At the ML-r2SCAN level, orthorhombic Sr5P3Pd17Pt (Ibam, orthorhombic) shows a ρ(300 K) of 48 μΩ-cm. According to ML-r2SCAN, Ta4Ga15Hg3B27 (P4/mmm) has a ρ(300 K) of 17.4 μΩ-cm. According to ML-r2SCAN, rhombohedral NbAsS (R3c, rhombohedral) has a ρ(300 K) of 86 μΩ-cm. At the ML-r2SCAN level, tetragonal ZrTe (P4/nmm, tetragonal) shows a ρ(300 K) of 92 μΩ-cm. According to ML-r2SCAN, tetragonal Te2HfRu3 (P-42m, tetragonal) has a ρ(300 K) of 65 μΩ-cm. At the ML-r2SCAN level, monoclinic La3NiGe3 (C2/m, monoclinic) shows a ρ(300 K) of 162 μΩ-cm. At the ML-r2SCAN level, tetragonal ThRuSi3 (I4mm, tetragonal) shows a ρ(300 K) of 27.2 μΩ-cm. According to ML-r2SCAN, CoZn3Be4 (Im-3m) has a ρ(300 K) of 8.7 μΩ-cm. According to ML-PBEsol, rhombohedral Y8CAs3Te4 (R-3m, rhombohedral) has a ρ(300 K) of 31.8 μΩ-cm. At the ML-PBEsol level, hexagonal TaBi (P6_3/mmc, hexagonal) shows a ρ(300 K) of 41.1 μΩ-cm. At the ML-r2SCAN level, orthorhombic Y10Mg2Sc9 (Cccm, orthorhombic) shows a ρ(300 K) of 164 μΩ-cm. At the ML-r2SCAN level, orthorhombic W2RuB2 (Immm, orthorhombic) shows a ρ(300 K) of 30.2 μΩ-cm.